Task: estimate the ML-DFT (r2SCAN) result for Y<sub>2</sub>Pd<sub>2</sub>O<sub>7</sub> [P4<sub>3</sub>2<sub>1</sub>2].
Answer: orientation-averaged linear expansion coefficient α(300 K) 6 ppm/K

Task: estimate the ML-r2SCAN with HSE06 band edges result for AuSn/AlGaN<sub>2</sub>(10-10) (remark: this method failed a lab check).
Answer: Schottky barrier height for electrons 1.9 eV